Values estimated by a neural network for real and hypothetical materials (not calculations).

ML-r2SCAN run on Ag2B2Co5Ti (space group P4/mbm) finished: volume-normalised absorption cross-section of a small spherical particle in water over 400–700 nm = 13.1 μm²/μm³
ML-HSE06+SOC run on ZnTe/CdS0.25Se0.6875Te0.0625 on Zn0.625Cd0.375Se(001) finished: estimated bandgap of the first layer = 1.92 eV